Neither calculated nor measured, every value below is a machine-learned model's estimate of what the named method would find. Some random noise has been added.

Q: What is the ML-estimated HSE06 pair dissociation energy (energy needed to split the neutral pair into isolated neutral defects) for Mn at an interstitial site paired with Ti at a site normally held by Ge at nearest-neighbour distance in Ge? A: about 2.3 eV.
Density functional theory with ML-estimated HSE06 puts the association energy (energy released on pairing, with all species neutral) for substitutional Ru on the Si site directly beside one Ca atom in place of a host Si atom in SiGe (F-43m) at 0.7 eV.
The entry for interstitial Al directly beside interstitial Ag in germanium records the ML-estimated HSE06 binding energy (separated minus paired, all defects neutral) as 1.3 eV.
The ML-estimated HSE06 number for the total vacancy-dopant binding energy of a vacancy decorated with two Zn and one S on adjacent substitutional sites in Si (remark: all defects neutral) is about 6.3 eV.
The predicted pair binding strength (energy by which the neutral pair lies below its separate neutral constituents) for a complex of the Pd-on-Ge substitution and Pd occupying one Ge site at nearest-neighbour separation in SiGe, using ML-estimated HSE06, is about 0.15 eV.
Here the complex binding energy (sum of the two neutral formation energies minus that of the neutral pair) for a complex of an interstitial Al atom and Y occupying one Si site at nearest-neighbour separation in Si (Fd-3m) is given by ML-estimated HSE06 as 2.30 eV.
Here the binding energy of the added interstitial for the defect in Si made by adding one Fe atom in an interstitial position to a dopant-vacancy complex of composition Ga2V (remark: all defects neutral) is given by ML-estimated HSE06 as 2.1 eV.
Q: What is the ML-estimated HSE06 pair dissociation energy (energy needed to split the neutral pair into isolated neutral defects) for C on the Ge sublattice paired with Zn substituting for Ge at nearest-neighbour distance in SiGe? A: about 0.40 eV.
